Within ML-DFT (r2SCAN), orthorhombic BaSbSi2 in No. 63 is found to have a bulk over shear modulus of 1.75.
Within ML-hybrid DFT (HSE06), trigonal calcium actinium plutonium oxide (CaAcPuO6) in No. 163 is found to have a predicted least direct gap of 3.31 eV.
cubic barium magnesium chromium oxide (Ba2MgCrO6) in No. 225 was studied in ML-DFT (r2SCAN), where its mean longitudinal polar phonon equals 65.6 meV.
Within ML-r²SCAN+U, MnYF4 in Cmmm is found to have a magnon bandwidth of 6.7 meV.